Sc-Rh-Ag compound Sc₆Rh₅Ag (space group Immm, #71) by ML-DFT-r2SCAN -> reflectance at 633 nm 55.8 %
YSc3O6 (space group P2/c) by ML-DFT-r2SCAN -> predicted lowest direct bandgap 3.68 eV
MgGaGeN₃ (space group Cc, #9) by ML-DFT-r2SCAN -> hole eff. mass (c direction) 1.43 m₀
FrCuTaO₄ (francium copper tantalum oxide) (space group I-4, #82) by ML-DFT-r2SCAN -> phonon free energy at 100 K 51.4 meV atom⁻¹
film of Na(100) (Im-3m) on VRh₃(100) (Pm-3m) by ML-r2SCAN+rVV10 -> work function difference (Na minus VRh₃) -2.26 eV
I-42d CaGeN2(001) on P-62m CaP(10-10), fit 2 by ML-r2SCAN+rVV10 -> closest atomic contact across the interface 2.24 angstrom
Ti₄CSb₂B (space group P-3m1, #164) by ML-DFT-r2SCAN -> DOS(EF) (with SOC) 0.620 per eV per atom
ScTi₃Co₄Sb₄ (scandium titanium cobalt antimonide) (space group P-43m, #215) by ML-DFT-r2SCAN -> largest atomic magnetic moment 0.41 μB
BaAl₅Ge₃Pt (space group Pmn2₁, #31) by ML-DFT-r2SCAN -> interband ε2 at 3 eV 20.7
La2H2ICl3 (space group P3m1) by ML-DFT-r2SCAN -> ionic dielectric constant 4.57
Li2WS4 (space group Pnma), at 300 K by ML-r2SCAN+rVV10 -> median heat-carrier MFP 16.3 nm
Ti6ZnSn2N6 (space group Pm) by ML-DFT-r2SCAN -> stiffness matrix element C13 79 GPa
C15H11Cl2HfN3 (space group C2/c) by ML-r2SCAN+rVV10 shifted to the HSE06 gap -> birefringence Δn at 589 nm 0.52
Ba-Sc-Au compound Ba₃Sc₄Au₄ (space group I-43m, #217) by ML-DFT-r2SCAN -> reflectance at 550 nm 53.9 %
Ca-Sm-Al compound CaSmAl₄ (space group F-43m, #216) by ML-DFT-r2SCAN -> interband ε2 at 5 eV 6.46
Tc-Fe-Co compound TcFe₁₄Co (space group Cmmm, #65) by ML-DFT-r2SCAN -> universal anisotropy 0.81